Calculated results with some random noise added

{"compound": "β-Si3N4", "system": "Mg in place of one Si atom beside a Hf_Si substitution", "method": "approximate HSE06", "binding energy (positive if they attract) (Hf_Si(0) + Mg_Si(-2) → Hf_Si–Mg_Si(-2)) [eV]": -0.31}